Machine-learning estimates:

Crystal  Space group  Case  Method  Remark  Result
amorphous Mo85Bi7Ta8  -  -  ML-r2SCAN  a learned potential made the glass  mass density 10.7 g/cm³
silver copper aluminum sulfide AgCuAl2S4  I-42m, #121  substitutional Tb impurity at the Ag site  ML-r²SCAN with HSE06 band edges  further charges may be stable; 4f levels left out  charge-state transition level (0/+1) referenced to the VBM 1.9 eV
Al-Sc-O glass (cation ratio Al:Sc = 76:24)  -  -  ML-r²SCAN+rVV10  a learned potential made the glass  energy of formation from the elements -3.4 eV per atom
orthorhombic Mg5RhPt6  Immm  -  ML-r2SCAN  -  E_f -0.8 eV per atom
monoclinic C13H9AtN4  Cc  -  ML-r²SCAN+rVV10  -  E_f 0.1 eV per atom
tetragonal PbClF (001)/tetragonal HgCdTe2 (100) [zincblende (110)] interface  -  -  ML-r²SCAN+rVV10 with HSE06 band edges  -  valence band offset (PbClF relative to HgCdTe2) -2.8 eV
cubic Sr6TiO8  Fm-3m  Pd_Sr defect  ML-r²SCAN with HSE06 band edges  further charges may be stable  acceptor ionization energy (-1/0) 3.1 eV
tetragonal Mg27Ni8TcO36  P4/mmm  -  ML-r²SCAN+U  -  effective mass of a hole (m*h) 9 m0
monoclinic K2CAsPO7  P21/m  -  ML-r2SCAN  -  ε(0) 5.9
tetragonal MgZr4N5  I4/m  -  ML-PBEsol  -  electron-phonon resistivity at 300 K 16 uOhm cm
tetragonal Cu2AlSiTe4  I-42m  (1 0 2) face  ML-r2SCAN  -  surface energy 0.3 J/m^2
1L WSSe (Se side down) supported on Rh (111)  -  -  ML-r²SCAN+rVV10 with HSE06 band edges  this method failed a lab check  barrier height ΦBn 1.1 eV